Machine-learning estimates, not calculations

crystal, symmetry, system, method, remark, result
"In0.5Ga0.5As, with In and Ga in alternate (001) planes (the real alloy is mostly random)", -, Hf replacing an In atom next to a V_Ga vacancy, ML-predicted HSE06, -, pair binding energy (Hf_In(+1) + v_Ga(-1) → Hf_In–v_Ga(0)) 0.41 eV
"crystalline InGaZnO4, with Ga and Zn ordered in rows", -, complex of calcium in place of one zinc atom and a V_O vacancy, ML-HSE06, shallow levels aren't counted, thermodynamic charge transition level (+2/0) from the valence band 2.55 eV
SiC, F-43m, "S_C with a neighbouring V_C in the 0 charge state, 3C", estimated HSE06, -, migration barrier 4.29 eV
monoclinic Ga2O3, -, I replacing an O atom beside substitutional As on the Ga sublattice, surrogate HSE06, shallow levels aren't counted, +3/+1 level relative to the VBM 2.31 eV
bulk 2H-WSe2, -, single Al atom replacing W next to a single C atom replacing W, ML-predicted HSE06, shallow levels aren't counted, -1/-2 charge-state transition energy above the VBM 0.53 eV
zinc-blende GaAs, -, Ca_Ga-Ni_i complex, surrogate HSE06, shallow levels aren't counted, "+1/0 level, VBM-referenced 0.37 eV"
ZrO2, P42/nmc, "migration of interstitial zinc, tetragonal, charge 0", ML-HSE06, -, hopping barrier for long-range diffusion 1.29 eV
wurtzite AlN, -, Na_Al substitutional defect as a nearest neighbour of Na on the Al sublattice, ML-HSE06, -, defect-pair binding energy for Na_Al(-2) + Na_Al(-1) → Na_Al–Na_Al(-3) -0.48 eV
alpha-SnO, P4/nmm, Al on the Sn sublattice adjacent to Te on the O sublattice, estimated HSE06, -, pair binding energy (Al_Sn(0) + Te_O(0) → Al_Sn–Te_O(0)) 0.41 eV
"Hf0.5Zr0.5O2 in hafnia's polar orthorhombic form, with Hf and Zr in alternate (001) planes", -, I at a site normally held by O and a single Ge atom replacing Zr on neighbouring sites, ML-estimated HSE06, -, binding energy of the pair in charge state -1 1.3 eV
monoclinic HfO2, -, first-neighbour pair formed by the B-on-Hf substitution and the Mg-on-Hf substitution, ML-estimated HSE06, shallow levels aren't counted, position of the -1/-3 level above the VBM 1.94 eV
θ-Al2O3, -, substitutional S on the O site and the P-on-O substitution side by side, estimated HSE06, shallow levels aren't counted, 0/-1 level relative to the VBM 3.37 eV